Estimated by a model fitted to DFT

zinc-blende GaSb, sulfur hopping between interstitial positions, q=0 / ML-predicted HSE / migration barrier: 0.95 eV
AlAs (F-43m), S migration by the interstitial mechanism, zinc-blende, charge 0 / ML-HSE / migration barrier: 1.18 eV
4H-SiC, bismuth hopping between interstitial positions, q=+3 / ML-predicted r²SCAN / migration barrier: 2.94 eV
GeO2 (P3121), P migration by the interstitial mechanism, α-quartz, charge +3 / ML-estimated HSE / migration barrier: 1.54 eV
diamond-cubic Si, V(Si)-mediated Li(Si) diffusion, q=+1 / surrogate r²SCAN / migration barrier: 1.37 eV
Al2O3 (R-3c), Cr migration by the interstitial mechanism, corundum, charge 0 / ML-r²SCAN / migration barrier: 3 eV
fluorite-type CoSi2, V(Si)-mediated Zn(Si) diffusion / surrogate r²SCAN / migration barrier: 1.9 eV
zinc-blende GaAs, tellurium hopping between interstitial positions, q=-2 / surrogate HSE / migration barrier: 1.08 eV
ZrO2 (P42/nmc), As migration by the vacancy mechanism, tetragonal, on O's site, paired with a vacancy of O, charge +1 / ML-r²SCAN / migration barrier: 2.11 eV
polar orthorhombic HfO2, scandium hopping between interstitial positions, q=+3 / ML-estimated r²SCAN / migration barrier: 2.52 eV
ZnTe (F-43m), Cr migration by the interstitial mechanism, zinc-blende, charge +1 / ML-estimated HSE / migration barrier: 0.53 eV
GaP (F-43m), Mo migration by the vacancy mechanism, zinc-blende, on Ga's site, paired with a vacancy of Ga, charge 0 / ML-predicted r²SCAN / migration barrier: 2.3 eV
LaAlO3 (R-3c), Ni migration by the interstitial mechanism, rhombohedral, charge 0 / estimated HSE / migration barrier: 1.18 eV
ordered zinc-blende Si0.5Ge0.5, carbon hopping between interstitial positions, q=+2 / ML-predicted r²SCAN / migration barrier: 0.81 eV
La2O3 (P-3m1), Cu migration by the interstitial mechanism, hexagonal, charge -1 / surrogate r²SCAN / migration barrier: 0.82 eV
fcc Rh, V(Rh)-mediated Re(Rh) diffusion / estimated r²SCAN / migration barrier: 1.94 eV
rhombohedral LiTaO3, bromine hopping between interstitial positions, q=+1 / surrogate r²SCAN / migration barrier: 1.05 eV
wurtzite BeO, chromium hopping between interstitial positions, q=+2 / ML-predicted r²SCAN / migration barrier: 1.74 eV
wurtzite AlN, V(N)-mediated Se(N) diffusion, q=0 / ML-HSE / migration barrier: 5.33 eV
zinc-blende ZnS, zirconium hopping between interstitial positions, q=+3 / ML-estimated HSE / migration barrier: 1.52 eV
TaN (P-6m2), W migration by the vacancy mechanism, WC-type, on N's site, paired with a vacancy of N / ML-estimated r²SCAN / migration barrier: 4.84 eV
CdTe (F-43m), Y migration by the interstitial mechanism, zinc-blende, charge +3 / surrogate r²SCAN / migration barrier: 1.07 eV
fcc Ag, vacancy-mediated vanadium diffusion on the silver sublattice / ML-r²SCAN / migration barrier: 0.63 eV
bulk 2H-WS2, tin hopping between interstitial positions, q=0 / ML-predicted r²SCAN / migration barrier: 1.21 eV
ZnSe (F-43m), Mo migration by the interstitial mechanism, zinc-blende, charge +4 / ML-predicted HSE / migration barrier: 1.46 eV
rutile TiO2, iron hopping between interstitial positions, q=+2 / surrogate r²SCAN / migration barrier: 1.55 eV
fluorite-type CaF2, V(Ca)-mediated Sb(Ca) diffusion, q=-1 / ML-HSE / migration barrier: 2.06 eV
zinc-blende InP, helium hopping between interstitial positions, q=0 / estimated r²SCAN / migration barrier: 0.77 eV
rock-salt TiC, V(C)-mediated Se(C) diffusion / surrogate r²SCAN / migration barrier: 4.9 eV
Si2N2O (Cmc21), Ta migration by the interstitial mechanism, orthorhombic, charge +3 / ML-predicted r²SCAN / migration barrier: 1.22 eV
rock-salt MgO, titanium hopping between interstitial positions, q=+3 / ML-r²SCAN / migration barrier: 1.7 eV
ordered ferroelectric Hf0.5Zr0.5O2, nitrogen hopping between interstitial positions, q=-1 / ML-estimated r²SCAN / migration barrier: 0.91 eV